formula  method  remark  result
cubic MgSe₂(100) with a FeB-type TiB(001) overlayer, coincidence cell 2  ML-r²SCAN+rVV10 with HSE06 band edges  this method failed a lab check  n-SBH 1.23 eV
junction between β-Al₀.₅In₀.₅GaO₃ and β-Al₁.₂₅In₀.₅Ga₀.₂₅O₃, (010) orientation, at the in-plane lattice constant of β-Al₀.₇₅In₀.₂₅GaO₃  an ML model of a dielectric-dependent hybrid + spin-orbit coupling  this method failed a lab check  valence band discontinuity ΔE_v (positive if higher in β-Al₀.₅In₀.₅GaO₃) 0.36 eV